Estimates, from a fitted model

# ML-estimated energy gap [electron volts]; ML-estimated ΔH_f [eV/atom]; ML-estimated melting point [K]; ML-estimated indentation hardness [GPa]
BaZrS₂.₈₅Se₀.₁₅ is 1.72 -2.09 1765 2.96
CuB2P2H6S12 is 2.52 -0.37 619 2.03
Cs₃Be₃Si₃As₇ is 1.61 -0.45 1314 4.16
rhombohedral K₃B₆FO₁₀ (R3m) is 6.89 -2.72 1101 4.92
BaPd₀.₉₆Zn₀.₀₄TeO₆ is 2.02 -1.55 1470 5.2
Gd4Si(SO)4 is 2.96 -2.96 1928 5.7
Pt₀.₃Cu₀.₇O is 1.26 -0.73 1376 4.55
K₀.₂₈Na₀.₇₂Cl is 8.27 -2.17 976 0.174
Zn₀.₃Cd₀.₇Al₂Se₄ is 3.07 -0.99 1434 2.57
F is 6.13 -0.22 78.0 0.52
Ga2HgS3.84O0.16 is 2.80 -0.74 1260 2.73
VNiO is 0.50 -1.39 1827 6.9
Cs1.98K0.02TiCl6 is 2.52 -2.10 842 1.04
SnIBr is 2.87 -0.66 541 0.445
tetragonal RbAl₂AgS₄ (I-42d) is 3.30 -1.24 1215 1.95
SrLa₂Te₅O₁₄ is 3.83 -2.04 1239 3.93
monoclinic IrCCl₃F₃ (P2₁/c) is 2.85 -1.03 408 1.63
Ca3V2PH2N5 is 1.84 -1.03 1479 7.5
MnH₄Br₁.₂Cl₀.₈O₂ is 5.10 -1.19 566 0.81
monoclinic CoCl₂O₆ (P2₁) is 4.65 -0.33 489 2.13
SnH5CI2.5Br0.5N2 is 1.69 -0.32 532 1.05
Yb2SmFeO6 (Pnma) is 2.90 -3.25 2231 9.8
Cu₂GeSe₀.₈₇S₂.₁₃ is 1.48 -0.36 1024 3.20
AgCo(SeO₄)₂ is 2.27 -0.82 829 3.89
LaDyO₃ is 5.45 -3.83 2560 6.6
ordered K₁.₅Na₁.₅TaSe₄ is 2.48 -1.20 964 0.95
La(InSe₂)₃ is 1.06 -1.05 1258 1.98
ZnMoS4 is 2.06 -0.62 1087 2.29
Ba₄Ta₂Cr₀.₇₅S₀.₂₅O₁₂ is 2.69 -3.06 1873 5.8
NaErP2O6 is 6.38 -2.93 1368 6.1
La₂Ni₀.₉Cu₀.₁O₄.₁₅ is 3.27 -3.02 2071 6.9
Mg₀.₉Mn₀.₁F₂ is 8.99 -3.78 1356 4.07